Machine-learning estimates, not calculations

1. wurtzite GaN (P63mc), F_N-Hf_Ga pair: surrogate HSE06 binding energy of the complex formed via F_N(+2) + Hf_Ga(+1) → F_N–Hf_Ga(+3) -1.07 eV
2. bixbyite In2O3, 1NN complex of the F_O substitutional defect with the S_O substitutional defect: estimated HSE06 energy released by the reaction F_O(+1) + S_O(+4) → F_O–S_O(+5) -1.01 eV
3. α-Al2O3, H interstitial beside Li replacing an Al atom: surrogate HSE06 neutral-state association energy 6.26 eV
4. polar orthorhombic HfO2, In_Hf–V_Hf complex [-5]: surrogate HSE06 kinetic barrier to long-range diffusion 2.48 eV
5. bulk 2H-WS2, I_S-V_S pair: surrogate HSE06 complex binding energy for total charge 0 0.71 eV
6. MoS2 (P63/mmc), interstitial Pt in the +2 charge state, bulk 2H: ML-estimated r2SCAN migration barrier 1.01 eV
7. C, +1 state of Ag on interstitial sites, diamond-cubic: surrogate r2SCAN energy barrier for diffusion (excluding formation) 2.48 eV
8. hafnon, HfSiO4, La_Hf substitutional defect as a nearest neighbour of substitutional Ag on the Si site: estimated HSE06 binding energy, neutral complex from neutral partners 0.8 eV
9. In0.5Ga0.5As, with In and Ga in alternate (001) planes (the real alloy is mostly random), nearest-neighbour pair of a single H interstitial and Ti substituting for Ga: ML-estimated HSE06 (remark: shallow levels aren't counted) +2/0 level below the conduction band minimum 0.16 eV
10. m-ZrO2, nearest-neighbor pair of W on the Zr site and Cl replacing an O atom: surrogate HSE06 (remark: shallow levels aren't counted) +5/+3 thermodynamic level (from VBM) 0.19 eV
11. rutile SnO2 (P42/mnm), Ca on Sn's site next to Hf on Sn's site: ML-HSE06 energy gain upon Ca_Sn(0) + Hf_Sn(0) → Ca_Sn–Hf_Sn(0) 0.53 eV
12. β-Si3N4, titanium substituting for silicon beside antimony at a silicon site: estimated HSE06 charge-neutral pair binding energy 1.35 eV
13. germanium, Te_Ge-K_i complex: ML-HSE06 defect-pair binding energy for Te_Ge(+2) + K_i(+1) → Te_Ge–K_i(+3) -0.5 eV
14. Hf0.5Zr0.5O2 in hafnia's polar orthorhombic form, with Hf and Zr in alternate (001) planes, Re at a Zr site next to a Cu_i interstitial: estimated HSE06 (remark: shallow levels aren't counted) +4/+3 thermodynamic level below the CBM 3.15 eV
15. La2O3 (P-3m1), interstitial Ga, q = -1, hexagonal: ML-estimated r2SCAN migration barrier 0.82 eV
16. bixbyite Y2O3, complex of substitutional aluminum on the yttrium sublattice and titanium substituting for yttrium: ML-HSE06 equilibrium binding energy at the conduction band's bottom 0.18 eV